Surrogate-model predictions

Crystal  Functional  Remark  Result
rock-salt NdTe(100)/hexagonal V2AlC(0001) interface  surrogate r2SCAN+rVV10  -  interface separation energy 2.32 J/m^2
I4/mmm Sr2TiO4(001) on I-42d CuInTe2(001)  surrogate r2SCAN+rVV10  -  interface separation energy 0.4 J/m^2
cubic LaZn(100)/trigonal Ag2F(10-10) interface  surrogate r2SCAN+rVV10  -  interface separation energy 3.53 J/m^2
orthorhombic FeB(210)/cubic CaSe(100) interface  surrogate r2SCAN+rVV10  this method failed a lab check: work of separation  interface separation energy 1.05 J/m^2
cubic NdSe(100)/bcc Li(111) interface  surrogate r2SCAN+rVV10  -  interface separation energy 0.93 J/m^2
berlinite-type AlPO4(10−12) covered by Fe(110)  surrogate r2SCAN+rVV10  this method failed a lab check: a work of adhesion's change between two substrates  work of interfacial separation per unit area 1.43 J/m^2
fcc Pd(100)/hexagonal Si3N4(10-10) interface  surrogate r2SCAN+rVV10  this method failed a lab check: work of separation  interface separation energy 2.75 J/m^2
cubic ZrN(100)/hexagonal NbN(10-10) interface  surrogate r2SCAN+rVV10  -  interface separation energy 2.34 J/m^2
C2/m TaAs2(10-1) on C2/m NbAs2(20-1)  surrogate r2SCAN+rVV10  -  interface separation energy 1.37 J/m^2
β-YSF(10-10)/tetragonal Bi2O2Te(103) interface  surrogate r2SCAN+rVV10  -  interface separation energy 0.55 J/m^2
scheelite-type CaWO4(112) covered by Ti(0001)  surrogate r2SCAN+rVV10  this method failed a lab check: a work of adhesion's change between two substrates  work of interfacial separation per unit area 2.32 J/m^2
orthorhombic Ru4Si3(001)/orthorhombic SiSe2(110) interface  surrogate r2SCAN+rVV10  this method failed a lab check: work of separation  interface separation energy 0.8 J/m^2